ML-DFT (r2SCAN) predicts that Ca2Pd2Ge4P5 (I4/mmm) has an interband ε2 (3 eV) of 15.3.
ML-DFT (r2SCAN) predicts that Mo3B2 (Immm) has an interband ε2 (3 eV) of 20.4.
ML-r²SCAN+rVV10 predicts that Ni5SnSe2 (I-43m) has an interband ε2 (3 eV) of 8.1.
ML-r²SCAN+rVV10 gives La6As3Te2Se (C2/m) an interband ε2 (3 eV) of 6.25.
ML-DFT (r2SCAN) gives Bi2AuSn2 (C2/c) an interband ε2 (3 eV) of 12.9.
ML-DFT (r2SCAN) gives Rh2FeIrSe8 (P2/m) an interband ε2 (3 eV) of 16.2.
ML-DFT (r2SCAN) gives ZrMn2Pt9 (P-3m1) an interband ε2 (3 eV) of 19.4.
ML-DFT (r2SCAN) predicts that Sc6Ni2Cd (Immm) has an interband ε2 (3 eV) of 10.8.
ML-DFT (r2SCAN) predicts that Ca2Zn4Ga3Al (P-4m2) has an interband ε2 (3 eV) of 18.0.
ML-DFT (r2SCAN) gives Mg6In2Al (P-62m) an interband ε2 (3 eV) of 7.8.
ML-DFT (r2SCAN) predicts that Y8Nb4Pd3Ru7Rh2 (Pmmm) has an interband ε2 (3 eV) of 18.0.
ML-DFT (r2SCAN) gives Sc2Ti4In3C3 (C2/c) an interband ε2 (3 eV) of 13.3.